Surrogate-model predictions

estimated r²SCAN+rVV10 gives WSi₂(101) (I4/mmm) grown on BaS₃(100) (P4̄2₁m) (remark: this method failed a lab check: work of separation) a separation work of 1.51 J/m2.

estimated r²SCAN+rVV10 gives BiTi₈O₇(010) (Cmmm) grown on LuMg(111) (Pm3̄m) a separation work of 1.9 J/m2.